LiY<sub>4</sub>Al<sub>3</sub> (space group I4/mmm, no. 139) by ML-DFT (r2SCAN) => plasma frequency 2.45 eV